Estimates, from a fitted model

ML-estimated enthalpy of formation [eV atom⁻¹]:
CoSiF6, -3.0
Cu2W, 0.15
Y4Fe23O6, -0.77
MgH1.92F0.08, -0.36
Au3Sb, 0.00
AsClH4O4, -1.0
LuO12Re3, -2.0
F8Ir2Mn, -1.8
Li2Tm, 0.02
NbNi2, -0.23
V4PbO11, -2.2
F4HoTl, -3.5
As2F6, -2.2
Ce5Pt2, -0.74
O3ZnZr, -3.0
MgN2Sr2, -0.76
AsCu3Li4, -0.34
Cl3O12P2Yb3Zr2, -3.2
O9P2S2, -1.8
Al2TlCu, -0.02
As3Y, -0.77
S2Se4Ti, -0.55
KH2CO3, -1.4
HfO5PbSr, -2.7